ML-r2SCAN gives BaMgAu2Zn2 [P-3m1, no. 164] an absorption of a small sphere in water (700 to 1350 nm) of 4.7 μm²/μm³.
ML-r2SCAN predicts that EuMn9Ag3Ir5 [P-4m2, no. 115] has an absorption of a small sphere in water (700 to 1350 nm) of 4.3 μm²/μm³.
ML-r2SCAN gives CaPd [Pm-3m] an absorption of a small sphere in water (700 to 1350 nm) of 3.9 μm²/μm³.
ML-r2SCAN predicts that ZnNi4Al3 [R-3m, no. 166] has an absorption of a small sphere in water (700 to 1350 nm) of 7.7 μm²/μm³.
ML-r2SCAN gives Fe2PtTa3 [R-3m, no. 166] an absorption of a small sphere in water (700 to 1350 nm) of 3.9 μm²/μm³.
ML-r2SCAN gives GdCd2Ge2 [I4/mmm, no. 139] an absorption of a small sphere in water (700 to 1350 nm) of 5.0 μm²/μm³.
ML-r²SCAN+rVV10 predicts that Sr4ZnSb3PN3 [R-3m, no. 166] has an absorption of a small sphere in water (700 to 1350 nm) of 6.5 μm²/μm³.
ML-r2SCAN gives Ti2TaNi9 [P4/mmm, no. 123] an absorption of a small sphere in water (700 to 1350 nm) of 2.1 μm²/μm³.
ML-r2SCAN predicts that ScPtZn11 [C2/m, no. 12] has an absorption of a small sphere in water (700 to 1350 nm) of 3.9 μm²/μm³.
ML-r2SCAN gives CaYZn [P63/mmc, no. 194] an absorption of a small sphere in water (700 to 1350 nm) of 7.0 μm²/μm³.
ML-r2SCAN gives As5Zn4In [P4/mmm, no. 123] an absorption of a small sphere in water (700 to 1350 nm) of 7.7 μm²/μm³.
ML-r2SCAN gives Sc3Ag4Al2 [C2/m, no. 12] an absorption of a small sphere in water (700 to 1350 nm) of 5.9 μm²/μm³.
ML-r2SCAN predicts that PbRh6Al5 [Cmmm] has an absorption of a small sphere in water (700 to 1350 nm) of 6.1 μm²/μm³.
ML-r2SCAN gives AmHfGaPt [Cmme, no. 67] an absorption of a small sphere in water (700 to 1350 nm) of 5.3 μm²/μm³.
ML-r2SCAN gives Ba6Fe2AgRh [Pmm2, no. 25] an absorption of a small sphere in water (700 to 1350 nm) of 7.5 μm²/μm³.
ML-r2SCAN gives La9Ga21As4Rh22 [C2/m, no. 12] an absorption of a small sphere in water (700 to 1350 nm) of 5.3 μm²/μm³.